The numbers that follow are not calculations or measurements: all are machine-learned estimates of what the specified method would give. Some random noise has been added.

Based on ML-predicted HSE, the association energy for neutral pair from neutral constituents (energy released on pairing) for the Feᵢ-Na_Si complex in zinc-blende GeSi (ordered alloy phase) is estimated at 1.68 eV.
What does ML-predicted HSE give for the binding energy (positive if they attract) (between neutral defects) of the boron-sodium pair (B_Ge–Na_i) in zinc-blende Si0.5Ge0.5 (F-43m, chemically ordered alloy)? about 0.86 eV.
Entry for a defect pair of a Sc-for-Si substitution and an Al-for-Ge substitution (ScSi–AlGe) in zinc-blende Si<sub>0.5</sub>Ge<sub>0.5</sub> (ordered alloy structure): ML-predicted HSE pair binding energy (isolated defects minus complex) for neutral pair from neutral constituents = about 0.2 eV.
Note that the ML-predicted HSE association energy for neutral defects (energy cost of separating the pair) for Bi substituting for O adjacent to Te substituting for O in cubic O₃Y₂ is 0.9 eV.
The entry for the Re(0001)/MoO2(010) stack with S at a coverage of 0.38 ML between the layers (remark: this method has passed no lab check, and failed one on pairs that react) records the ML-predicted r²SCAN+rVV10 interfacial work of separation as 0.6 J/m^2.
The pair binding strength (energy by which the neutral pair lies below its separate neutral constituents) for single-layer WS2 with As occupying one S site sitting right next to the W adatom, according to ML-predicted HSE, is 1.3 eV.
Next is Co(0001) on Ta-ended tungsten carbide-structured TaN(10-11) with C at 0.13 monolayer coverage where the two meet (remark: this method has passed no lab check, and failed one on pairs that react), where ML-predicted r²SCAN+rVV10 puts the relaxed interfacial work of separation at 4.5 J/m^2.
Result for Zn at an interstitial site in the interfacial region of TaS2 (relaxed from COD 9007815)/Si(100) (remark: an idealized interface), ML-predicted r²SCAN level, solute segregation energy (energy with the dopant at its preferred interface site less that with it in the semiconductor): about -3.28 eV.
Based on ML-predicted r²SCAN, the work of separation after relaxation for Ru(0001) in contact with Ta2O5(100) across an interface containing H impurities at 1.1e15 cm⁻² (remark: not checked against measurements) is estimated at about 0.08 J/m^2.
In this work, the pairing energy (energy released on pairing) for neutral pair from neutral constituents for Se on N's site next to vanadium on Al's site in wurtzite AlN (P63mc) at the ML-predicted HSE level is -0.09 eV.
Next is gallium at the titanium position adjacent to palladium at an interstitial site (Ga_Ti–Pd_i) in rutile (TiO2), where ML-predicted HSE puts the complex binding energy (neutral pair from neutral constituents, isolated defects minus complex) at 3.5 eV.
Question: For Sn on Ga's site next to interstitial F in zinc-blende GaP (F-43m), what is the complex binding energy (neutral defects, positive = bound) in ML-predicted HSE? Answer: 2.4 eV.
